Lu2S2Te (Pnma) | ML-DFT-r2SCAN | Young's modulus: 86 GPa
YTa6Al9Ga3Cu4 (P1) | ML-DFT-r2SCAN | interband ε2 (1.5 eV): 28
NiSc2SiO6 (R3) | ML-r2SCAN+U | distance to the next valence band of its spin: 0.01 eV
Rh6CuIn5 (C2/m) | ML-DFT-r2SCAN | Debye temperature: 338 K